Source of all values: a machine-learned model estimating the named method's output, not calculations or measurements. Some random noise has been added.

What does ML-predicted r2SCAN give for the interface segregation energy (lowest-energy interface site minus semiconductor bulk site) of FeGe on Ge(001) with a single Mn interstitial at the interface (remark: an idealized interface)? about -2.8 eV.
[ML-predicted r2SCAN] The segregation energy (minimum dopant energy over interface sites minus its energy within the semiconductor) for B at a site normally held by Si in the interfacial region of amorphous HfO1.22N0.52/SiGe(001) (remark: an idealized interface; a learned potential made the glass) is about -0.29 eV.
ML-predicted r2SCAN puts the bulk-to-interface transfer energy (dopant energy at the best interface site minus that in the semiconductor) for Cu at an interstitial site in the interfacial region of Hf5Ge3/Si(111) (remark: an idealized interface) at about -1.85 eV.
The table lists the ML-predicted r2SCAN segregation energy (final minus initial energy as the dopant leaves the semiconductor interior for the best interface site) for a substitutional In atom at the amorphous Y2O3/Si(001) interface (remark: an idealized interface; a learned potential made the glass) as -0.28 eV.
As for the Co interstitial located at the Ge(001)/PtIn2 boundary (remark: an idealized interface), the interfacial segregation energy (energy at the preferred interface site, taking the semiconductor interior as zero) with ML-predicted r2SCAN comes out at -1.5 eV.
Q: What is the ML-predicted r2SCAN segregation energy (energy change on moving the dopant from inside the semiconductor to its most stable interface site) for the vanadium interstitial at an interface site in the W/Ge(111) stack (remark: an idealized interface)? A: about -3.7 eV.
